amorphous Si63Al19Ta18 oxide by ML-hybrid DFT (HSE06) (remark: a learned potential made the glass) => predicted band gap E_g including band-tail states 5.02 eV
orthorhombic Bi4 S1 Se4 Te1 (#71), neutral S vacancy, under sulfur-rich conditions by ML-r2SCAN+rVV10 => ΔE_f 1.88 eV
KYC4 (P4/nbm), (001) surface by ML-DFT (r2SCAN) => E_surf 0.24 J/m2
PbCd(BO3)2 (R-3) by ML-DFT-PBEsol => predicted band gap E_g 1.41 eV
orthorhombic O6 P2 Se1 (#18), (001) slab by ML-r2SCAN+rVV10 => VBM depth below vacuum 8.43 eV
TiIr6In (P42/mnm) by ML-DFT (r2SCAN) => bulk modulus 292 GPa
tetragonal Al12 Ni6 Sc2 Ta1 Zn3 (#123) by ML-DFT (r2SCAN) => bulk modulus 130 GPa
Si–Mg–La–O glass (27.5 at.% Si, 3.9 at.% Mg, 3.9 at.% La and 64.7 at.% O) by ML-hybrid DFT (HSE06) (remark: a learned potential made the glass) => predicted band gap E_g including band-tail states 5.71 eV
ErZn12 on AlN(0001) by ML-DFT (r2SCAN) => interfacial energy 1.82 J/m2
hexagonal Dy2 Fe1 O4 (#182), (20-21) slab by an ML model of the study of adsorption in HSE06+D4 (starting from r2SCAN's structures) => NH3 adsorption energy (HSE06+D4) -1.33 eV
triclinic Ag1 H3 I4 N1 Si5 (#2) by ML-r2SCAN+rVV10 => hole effective mass 1.25 mₑ
interface between a-La0.7Ba0.3O1.35 and InGaAs2 by ML-r2SCAN with hybrid band edges (remark: a learned potential made the glass; this method failed a lab check) => conduction-band offset ΔE_c (insulator minus the semiconductor) 2.38 eV
monoclinic Co2 Mg1 O8 V2 (#6), (001) slab by ML-r2SCAN+U => E_surf 0.75 J/m2
orthorhombic Ga1 Hf2 Ta5 (#55) by ML-DFT (r2SCAN) => ω_p 3.68 eV
hexagonal B3 C16 Hf4 La7 (#191) by ML-DFT (r2SCAN) => formation enthalpy -0.51 eV per atom
AuVCl6 (R-3) by ML-r2SCAN+U+rVV10 => conduction-band effective mass 1.92 mₑ
KTaxSb1−xO3 (x = 0.5)/YScO3 heterojunction grown on NdGaO3(001) by an ML model of a dielectric-dependent hybrid+SOC (remark: this method failed a lab check) => E_v(first layer) - E_v(second layer) -0.63 eV
film of fcc Rh (111) on paraelectric BaAl2O4 (0001) by ML-r2SCAN+rVV10 with HSE06 band edges (remark: this method failed a lab check) => n-type SBH 2.41 eV
rhombohedral Ba2 Ir1 O6 Sr1 (#148) by ML-DFT (r2SCAN) => hole effective mass 3.3 mₑ
MgBe2HfS4 (C2/c) by ML-HSEsol => predicted band gap E_g 0.43 eV
cubic Ag1 Nb1 O6 Sb2 (#205), (100) slab by ML-r2SCAN+U => VBM depth below vacuum 5.73 eV
triclinic Ca3 Ge2 Mg6 N10 Si1 (#2), (100) slab by ML-DFT (r2SCAN) => E_surf 1.36 J/m2
orthorhombic Si2N2O (110) grown on cubic ZrO2 (110) by ML-r2SCAN+rVV10 (remark: this method failed a lab check) => ideal work of separation (W_sep) 2.54 J/m2
hexagonal Ca15 Fe1 (#187), (Fe_Ca + Ca_Fe) defect complex, charge: 0 by ML-DFT (r2SCAN) => swap energy ΔE_swap for two nearby atoms 1.61 eV